Calculated results with some random noise added

When P on the In site next to substitutional Se on the P sublattice in zinc-blende InP [F-43m] is calculated with approximate HSE06, the fixed-charge binding energy for P_In(+1) + Se_P(+1) → P_In–Se_P(+2) is 0.04 eV. We ran approximate HSE06 on Y on Zr's site next to interstitial H in monoclinic ZrO2 and found that its defect-pair binding energy for Y_Zr(-1) + H_i(-1) → Y_Zr–H_i(-2) is -0.04 eV. We ran approximate HSE06 on a complex of Cl replacing an O atom and S on the O site in wurtzite ZnO and found that its binding energy for Cl_O(+1) + S_O(0) → Cl_O–S_O(+1) is -0.35 eV. We ran approximate HSE06 on germanium in place of one silicon atom next to hafnium substituting for silicon in β-Si3N4 and found that its reaction energy gain for Ge_Si(-2) + Hf_Si(0) → Ge_Si–Hf_Si(-2) is 0.58 eV. When O in place of one C atom paired with a V_Si vacancy in 4H-SiC is calculated with approximate HSE06 (remark: v_Si can rearrange into a lower defect), the binding energy for O_C(0) + v_Si(-1) → O_C–v_Si(-1) is 5.03 eV. We ran approximate HSE06 on the O_N-V_N complex in h-BN (remark: O_N–v_N(+1) has rearranged away from the named sites; O_N–v_N can rearrange into a lower defect) and found that its neutral binding energy is -0.9 eV. We ran approximate HSE06 on Y replacing a Hf atom next to Zr substituting for Hf in polar orthorhombic HfO2 (remark: the host may rearrange around Y_Hf(+1)) and found that its defect-pair binding energy for Y_Hf(+1) + Zr_Hf(0) → Y_Hf–Zr_Hf(+1) is 0.21 eV. When Mg at a site normally held by Zn and one Li atom in place of a host Zn atom side by side in InGaZnO4 [P2/m] (an ordered alloy) is calculated with approximate HSE06, the pair binding energy at total charge -1 is -0.38 eV. When Mg substituting for Si in the first coordination shell of an extra H atom between lattice sites in α-quartz SiO2 [P3221] is calculated with approximate HSE06, the binding energy of the complex formed via Mg_Si(-1) + H_i(+1) → Mg_Si–H_i(0) is 2.26 eV. We ran approximate HSE06 on Hf substituting for Ga next to an extra, interstitial O atom in beta-Ga2O3 [C2/m] and found that its binding energy (positive if they attract) (Hf_Ga(+1) + O_i(+1) → Hf_Ga–O_i(+2)) is -0.41 eV. When one Be atom in place of a host C atom immediately neighbouring C at an interstitial site in C [Fd-3m] is calculated with approximate HSE06 (remark: Be_C–C_i(+2) has rearranged away from the named sites), the binding energy (Fermi level at the valence band's top) is 10.99 eV. When Si at a site normally held by Al next to one Zr atom in place of a host Al atom in α-Al2O3 is calculated with approximate HSE06, the binding energy (positive if they attract) (Si_Al(+1) + Zr_Al(+1) → Si_Al–Zr_Al(+2)) is -0.3 eV. We ran approximate HSE06 on the H_i-H_i pair in rhombohedral LaAlO3 [R-3c] and found that its binding energy in the neutral charge state is 4.36 eV. We ran approximate HSE06 on Si at a site normally held by La and a vacant O site side by side in hexagonal La2O3 [P-3m1] (remark: a level of v_O(-1) may be missing) and found that its binding energy (positive if they attract) (Si_La(-1) + v_O(-1) → Si_La–v_O(-2)) is 0.71 eV. When the Na_Cd-Na_Cd pair in zinc-blende CdTe is calculated with approximate HSE06 (remark: a lower state of Na_Cd–Na_Cd(0) may be missing), the binding energy for all-neutral constituents is 0.79 eV. When Mo on W's site next to O on S's site in 2H-WS2 is calculated with approximate HSE06, the binding energy (attraction positive) for Mo_W(0) + O_S(0) → Mo_W–O_S(0) is -0.29 eV. When substitutional carbon on the oxygen sublattice paired with a fluorine atom occupying an oxygen site in bixbyite In2O3 is calculated with approximate HSE06, the complex binding energy for total charge +3 is -0.75 eV. When a nearest-neighbor pair of N at an O site and substitutional F on the O sublattice in zircon-type ZrSiO4 is calculated with approximate HSE06 (remark: F_O–N_O(+5) may not be converged; the host may rearrange around F_O–N_O(+5); the host may rearrange around N_O(+4)), the binding energy (positive if they attract) (F_O(+1) + N_O(+4) → F_O–N_O(+5)) is -0.6 eV. When one Sc atom in place of a host Hf atom and C at a site normally held by O side by side in Hf0.5Zr0.5O2 in hafnia's polar orthorhombic form, with Hf and Zr in alternate (001) planes is calculated with approximate HSE06 (remark: the host may rearrange around C_O–Sc_Hf(+5); C_O–Sc_Hf(+5) may not be converged; the host may rearrange around C_O(+6); C_O(+6) may not be converged; the host may rearrange around Sc_Hf(+1)), the pair binding energy for a Fermi level at the host's own trapped hole's level is 0.45 eV. When substitutional N on the O site and La substituting for Hf on neighbouring sites in HfSiO4 [I41/amd] is calculated with approximate HSE06, the energy gain upon La_Hf(-1) + N_O(-1) → La_Hf–N_O(-2) is -0.9 eV. We ran approximate HSE06 on the Sn_Ga-Te_As complex in zinc-blende GaAs [F-43m] and found that its complex binding energy for total charge +2 is -0.58 eV. We ran approximate HSE06 on B on Ge's site next to Ga on Si's site in SiGe, ordered as zinc blende (the real alloy is random) and found that its complex binding energy with E_F at the valence band's top is -0.14 eV. We ran approximate HSE06 on the H_i defect in the first coordination shell of the F_i defect in germanium and found that its reaction energy gain for F_i(-1) + H_i(+1) → F_i–H_i(0) is 0.79 eV. When N on S's site next to N on S's site in bulk 2H-MoS2 is calculated with approximate HSE06, the binding energy in the neutral charge state is 0.89 eV. When a complex of the Se_Si substitutional defect and a single N atom replacing Si at nearest-neighbour separation in Si-I is calculated with approximate HSE06, the fixed-charge binding energy (q = +1) is 2.24 eV. We ran approximate HSE06 on substitutional Ga on the Sn site and the Ga-on-Sn substitution on neighbouring sites in alpha-SnO [P4/nmm] and found that its E_B (neutral) is 1.08 eV. When Mg occupying one Ti site directly beside substitutional Ga on the Ti site in rutile TiO2 is calculated with approximate HSE06 (remark: sensitive to the host's soft mode; Ga_Ti–Mg_Ti(0) may not be converged), the binding energy (positive if they attract) (Ga_Ti(0) + Mg_Ti(0) → Ga_Ti–Mg_Ti(0)) is 0.13 eV. When an empty N lattice site and a single Be atom replacing Ga side by side in α-GaN is calculated with approximate HSE06, the stabilization energy of the pair in Be_Ga(-1) + v_N(+3) → Be_Ga–v_N(+2) is 2.36 eV. When the first-neighbour pair formed by a single F atom replacing O and the F_O substitutional defect in rutile SnO2 [P42/mnm] is calculated with approximate HSE06, the binding energy (attraction positive) for F_O(+1) + F_O(+1) → F_O–F_O(+2) is -0.47 eV.